# Estimates from a network trained on simulations for materials that may not exist (not calculations)

ML-r2SCAN run on amorphous silicon aluminum titanium boron oxide (Si0.4Al0.28Ti0.21B0.11O1.805) (remark: a learned potential made the glass) finished: zero-frequency dielectric constant = 6.7
ML-r2SCAN run on amorphous hafnium aluminum zirconium silicon oxide (Hf0.73Al0.18Zr0.05Si0.04O1.91) (remark: a learned potential made the glass) finished: zero-frequency dielectric constant = 17
ML-r2SCAN run on amorphous hafnium boron lanthanum oxide (Hf0.47B0.47La0.06O1.735) (remark: a learned potential made the glass) finished: zero-frequency dielectric constant = 12
ML-r2SCAN run on amorphous Ge-doped SnO2 (21 cation % Ge) (remark: a learned potential made the glass) finished: zero-frequency dielectric constant = 14
ML-r2SCAN run on a-Ge-Se-Ga (29 at.% Se and 25 at.% Ga, balance Ge) (remark: a learned potential made the glass) finished: zero-frequency dielectric constant = 18
ML-r2SCAN run on amorphous aluminum titanium lithium oxide (Al0.61Ti0.22Li0.17O1.44) (remark: a learned potential made the glass) finished: zero-frequency dielectric constant = 12
ML-r2SCAN run on amorphous hafnium lanthanum oxide (Hf0.63La0.37O1.815) (remark: a learned potential made the glass) finished: zero-frequency dielectric constant = 21
ML-r2SCAN run on a-Pb-Si-O (cation ratio Pb:Si = 79:21) (remark: a learned potential made the glass) finished: zero-frequency dielectric constant = 18
ML-r2SCAN run on amorphous aluminum silicon potassium oxide (Al0.73Si0.18K0.09O1.5) (remark: a learned potential made the glass) finished: zero-frequency dielectric constant = 7.2
ML-r2SCAN run on amorphous hafnium tantalum aluminum oxide (Hf0.47Ta0.44Al0.09O2.175) (remark: a learned potential made the glass) finished: zero-frequency dielectric constant = 18
ML-r2SCAN run on amorphous P86Ta9Zr5 oxide (remark: a learned potential made the glass) finished: zero-frequency dielectric constant = 6.6
ML-r2SCAN run on a-SiHfON (22.5 at.% Si, 14.4 at.% Hf, 42.3 at.% O and 20.9 at.% N) (remark: a learned potential made the glass) finished: zero-frequency dielectric constant = 11
ML-r2SCAN run on a-SiCaHfBON (26.4 at.% Si, 4.2 at.% Ca, 4.2 at.% Hf, 3.4 at.% B, 44.5 at.% O and 17.3 at.% N) (remark: a learned potential made the glass) finished: zero-frequency dielectric constant = 7.3
ML-r2SCAN run on amorphous Si34Sn31Zn20In15 oxide (remark: a learned potential made the glass) finished: zero-frequency dielectric constant = 10
ML-r2SCAN run on amorphous Ta41Se50S9 (remark: a learned potential made the glass) finished: zero-frequency dielectric constant = 17
ML-r2SCAN run on amorphous silicon lanthanum boron oxide (Si0.66La0.18B0.16O1.83) (remark: a learned potential made the glass) finished: zero-frequency dielectric constant = 6.8